A fitted model's guesses for known or invented materials (not calculations):

CuNiS2 (space group Cmc21) was studied in ML-DFT (r2SCAN), where its predicted band gap equals 0.00 eV. Within ML-DFT (r2SCAN), MnNb6Sn (space group Pmmn, no. 59) is found to have a shear modulus of 66 GPa.